Estimates, from a fitted model

# ML-estimated volume per atom [Å³ per atom]; ML-estimated highest optical phonon frequency [cm-1]; ML-estimated bulk modulus [GPa]
NaZrF5: 14.25, 635, 35.7
GePt2 (Cmcm): 15.98, 236, 199
ClH₃Na₄O₃ (P2₁/m): 13.94, 3157, 21.4
TePH₅C₂N₃O₃: 12.27, 3557, 13.1
Cs2LiBiCl6: 30.3, 291, 19.9
TeH₄C₆As₂: 15.05, 2904, 9.4
Cs₂₀Ge₃O₁₂Ti₈ (Cc): 32.0, 534, 18.8
BrCa₅O₁₂P₃: 13.28, 1128, 90
C₆FeN₆Rb₂Zn: 17.22, 2019, 44.6
O₀.₀₈Se₀.₉₂ (Im-3m): 27.2, 535, 15.2
KTa0.57Nb0.43S3: 23.9, 461, 35.6
Cr₄La₅Te: 26.7, 210, 47.8
Cd₃Li₂O₁₂S₄: 13.86, 1058, 40.1
LiPdCl3O9 (P-1): 14.12, 1122, 18.6
Ga₂Na₂Sb₃: 27.6, 227, 28.9
ZrMoO5: 16.23, 986, 43.8
As1.25TiP0.75O7: 12.63, 1147, 74
Ru₀.₂₄Ir₀.₇₆Se₂: 18.68, 268, 133
CaO₈PPb₄: 16.61, 943, 46.4
KZnPdO3F: 14.10, 687, 70
LiY3Ge2O8F2: 12.46, 873, 123
B₅Se₇Tl: 20.9, 964, 25.6
IO₇ReZn₂: 14.97, 939, 44.3
NiO2: 9.76, 653, 75